# Output of a DFT surrogate for possibly hypothetical materials (not first-principles results)

ML-DFT (r2SCAN) run on rhombohedral AgCdGa3Ni3 (R-3m) finished: reflectance at 550 nm = 49.6 %
ML-r2SCAN+rVV10 run on rhombohedral AsBiZn (R3m) finished: reflectance at 550 nm = 56.8 %
ML-DFT (r2SCAN) run on orthorhombic As2Ge2Pd4Sc3 (Immm) finished: reflectance at 550 nm = 47.7 %
ML-r2SCAN+rVV10 run on monoclinic RhSe6Ta2 (C2/m) finished: reflectance at 550 nm = 35.0 %
ML-DFT (r2SCAN) run on rhombohedral Co3NiSb12 (R-3) finished: reflectance at 550 nm = 58.9 %
ML-DFT (r2SCAN) run on Ca2Ir4GaB3 (P-4m2) finished: reflectance at 550 nm = 49.2 %
ML-DFT (r2SCAN) run on monoclinic CaLaZn2 (P2_1/m) finished: reflectance at 550 nm = 61.8 %
ML-DFT (r2SCAN) run on tetragonal GaGe3La2Ti4 (P-4m2) finished: reflectance at 550 nm = 48.9 %